About these data: all values are estimated by a machine-learned model of the named method and are neither calculated nor measured. Some random noise has been added.

Estimated segregation energy per dopant atom for an extra Cr atom between lattice sites at the Si(111) face beneath a layer of TiPt3 (relaxed from COD 1539263) (remark: an idealized interface) (ML-r2SCAN): about -1.41 eV.
When an interstitial Fe atom at the Si(110) face beneath a layer of SrSi (relaxed from COD 1538529) (remark: an idealized interface) is treated with ML-r2SCAN, the segregation energy (final minus initial energy as the dopant leaves the semiconductor interior for the best interface site) is about -1.8 eV.
For the best-site segregation energy for the Ti_i defect at the interface that Si(001) forms with a-B0.9Hf0.1O1.55 (remark: an idealized interface; a learned potential made the glass), the ML-r2SCAN value is -0.5 eV.
The ML-r2SCAN functional places the segregation energy (final minus initial energy as the dopant leaves the semiconductor interior for the best interface site) for a single Hf interstitial where LaGe (relaxed from COD 7222537) meets SiGe(110) (remark: an idealized interface) at -1.87 eV.
Applied to an interface between a-In0.9P0.1O1.6 and Si(001) containing substitutional Sn (remark: an idealized interface; a learned potential made the glass), ML-r2SCAN gives the interface segregation energy (referenced to the dopant inside the semiconductor, negative if the best interface site attracts it) as about 0.0 eV.
Entry for a single Ni interstitial at the buried interface of Sn-covered Si(111) (remark: an idealized interface): ML-r2SCAN best-site segregation energy (interface minus semiconductor interior) = -0.9 eV.
The ML-r2SCAN number for the segregation energy per dopant atom of the Ta/SiGe(110) interface with the Na interstitial (remark: an idealized interface) is -1.5 eV.
[ML-r2SCAN] The interface segregation energy (lowest-energy interface site minus semiconductor bulk site) for a single Au interstitial at the Si(001) face beneath a layer of YPt2 (relaxed from COD 2310882) (remark: an idealized interface) is -2.2 eV.
If ML-r2SCAN is used for the Ir/Si(111) heterointerface hosting one Cl atom in an interstitial position (remark: an idealized interface), the resulting best-site segregation energy (interface minus semiconductor interior) is -3.0 eV.
If you need the best-site segregation energy (interface minus semiconductor interior) for substitutional Sb located at the Si(001)/ZrGe (FeB type) boundary (remark: an idealized interface), ML-r2SCAN gives -0.88 eV.
